Surrogate-model predictions

monoclinic ZrO2, titanium at a zirconium site next to a Zn_Zr substitution by ML-predicted HSE06 (remark: shallow levels aren't counted) -> -2/-3 ionization level above the VBM 4.2 eV